Estimates, from a fitted model

ML-estimated Young modulus [gigapascals]
Ni0.3Cu0.7, 160
Yb4Ga23Pd6, 110
NaEuTiO4, 150
Nb5.7Pd2.3O0.02, 160
Hf0.59Nb0.41B2, 553
Hf2Sb8In9N, 59
Al0.8Co6.32Mo0.836W0.044, 250
Bi3PTeO9, 75